Approximate values: calculated results with some random noise added.

Within the approximate r2SCAN approximation, the intergranular segregation free energy for the W impurity in Pd at T = 600 K takes the value -0.4 eV.
Estimated intergranular segregation free energy for the Tc impurity in Mo at T = 400 K (approximate r2SCAN): -0.64 eV.
Modelling Ru in Rh at 550 K with approximate r2SCAN, one finds that the intergranular segregation free energy is -0.16 eV.
Applied to Y in Co at 450 K, approximate r2SCAN gives the intergranular segregation free energy as about -2.4 eV.
Going by approximate r2SCAN, the intergranular segregation free energy for the W impurity in Rh at T = 600 K should be about -0.15 eV.
The approximate r2SCAN data give the intergranular segregation free energy for the Pd impurity in Al at T = 650 K as -0.3 eV.
Question: For N in Al at 700 K, what is the intergranular segregation free energy in approximate r2SCAN? Answer: -0.29 eV.
As for the P impurity in Co at T = 400 K, the intergranular segregation free energy with approximate r2SCAN comes out at -1.0 eV.
[approximate r2SCAN] The intergranular segregation free energy for the I impurity in Ta at T = 650 K is about -1.17 eV.
The approximate r2SCAN intergranular segregation free energy for the Nb impurity in Ta at T = 900 K is -0.2 eV.
The intergranular segregation free energy that approximate r2SCAN assigns to the Na impurity in Mo at T = 550 K is -1.03 eV.
Applied to the Tl impurity in Cu at T = 650 K, approximate r2SCAN gives the intergranular segregation free energy as about -0.55 eV.
For the intergranular segregation free energy of the Sr impurity in Cu at T = 700 K, approximate r2SCAN yields about -1.96 eV.
Applied to the Tl impurity in Cu at T = 650 K, approximate r2SCAN gives the intergranular segregation free energy as -0.75 eV.
